Estimated by a model fitted to DFT

wurtzite AlN in P63mc, Mo_Al-Mn_i pair | estimated HSE06 | binding energy in the neutral charge state: 1.26 eV
HfZrO4 in Pc, 1NN complex of substitutional Ti on the Zr site with substitutional La on the Zr site, an ordered alloy | surrogate HSE06 | defect-pair binding energy for La_Zr(+1) + Ti_Zr(+1) → La_Zr–Ti_Zr(+2): 0.33 eV
rutile TiO2, nearest-neighbour pair of an extra H atom between lattice sites and Cr at an interstitial site | ML-HSE06 | binding energy (positive if they attract) (Cr_i(0) + H_i(0) → Cr_i–H_i(0)): 0.19 eV
m-ZrO2, complex of Ba in place of one Zr atom and a Sc_Zr substitution | ML-HSE06 | binding energy when E_F lies at the host's own trapped hole's level: 0.18 eV
wurtzite GaN, complex of carbon substituting for gallium and a fluorine atom at an interstitial site | ML-HSE06 | neutral binding energy: 4.01 eV
polar orthorhombic HfO$_{2}$ in #29, vanadium in an interstitial position neighboring beryllium at the hafnium position | estimated HSE06 | E$_{bind}$ (Be$_{\mathrm{Hf}}^{0}$ + vanadium$_{\mathrm{i}}^{3+}$ → (Be$_{\mathrm{Hf}}$–vanadium$_{\mathrm{i}}$)$^{3+}$, positive if bound): 2.02 eV
ZrSiO4 in I41/amd, nearest-neighbour pair of Hf at a site normally held by Si and the Y-on-Zr substitution | ML-predicted HSE06 | binding energy of the pair in charge state +1: 0.22 eV
β-Si3N4, complex of an Al atom occupying a Si site and interstitial Li | ML-predicted HSE06 | binding energy evaluated at the valence band's top: 0.17 eV